At the ML-r2SCAN+rVV10 level, Ba3Ca3P22 (space group Immm) shows a mean electron effective mass of 1.15 m_e.
According to ML-r2SCAN+rVV10, cubic C16H12O5S (space group Fm-3m) has a mean electron effective mass of 5.9 m_e.
At the ML-r2SCAN+rVV10 level, Cs8BiBr3Cl4F5 (space group C2/m) shows a mean electron effective mass of 5.6 m_e.
According to ML-r2SCAN meta-GGA, CaSnHf2O6 (space group C2/c) has a mean electron effective mass of 1.32 m_e.
According to ML-r2SCAN+rVV10, rhombohedral Ba8Cl4NP3 (space group R-3m) has a mean electron effective mass of 0.55 m_e.
According to ML-HSE06 with spin-orbit coupling where it matters, over all directions, triclinic BaCa3MgO5 (space group P1) has a mean electron effective mass of 0.74 m_e.
At the ML-r2SCAN meta-GGA level, triclinic K4Mo5O17 (space group P-1) shows a mean electron effective mass of 23.0 m_e.
At the ML-r2SCAN+rVV10 level, orthorhombic NaPdTe3Th (space group Pbcn) shows a mean electron effective mass of 0.98 m_e.
According to ML-r2SCAN meta-GGA, monoclinic O5SnSrZn (space group C2/c) has a mean electron effective mass of 0.56 m_e.
According to ML-r2SCAN meta-GGA, orthorhombic BaNpO5Rb2 (space group Immm) has a mean electron effective mass of 3.6 m_e.
According to ML-r2SCAN meta-GGA, monoclinic Lu2Na3O6Rh (space group C2/m) has a mean electron effective mass of 4.1 m_e.
According to ML-r2SCAN meta-GGA, monoclinic BaCCl2N2Yb (space group Cm) has a mean electron effective mass of 0.66 m_e.